Estimates, from a fitted model

compound | ML-estimated total thermal conductivity [W/(m K)]
KBiTeO 0.90
Cs3Nb2I9 0.497
Nb4SiSe4 1.68
Rb3AgTe2 0.84
La0.99Co1.91Bi0.01As2 11.1
cubic NaSbO2 [Fm-3m] 2.78
Ba3Dy2H2O5 1.88
CuRuO3 6.3
AlTlS2 [R-3m] 1.10
Sr2Ni12P7 8.9
Ba3CePd2O9 2.31
Mg2Ge0.58Si0.42 3.97
FeSe3 2.56
Na2MgGe 2.10
Cs3Be2Cd8As3Se16 0.448
cubic TiNi4Zr12 [Im-3] 3.23
Al2GeO5 8.5
ZnGeSb2 7.4
MgCl2H4S2 1.75
Mn2Ge 7.0
As0.4Ru0.6 6.8
YZn3H9 2.29
CoLi3 32.0
Cs6ZnP8Si4 1.09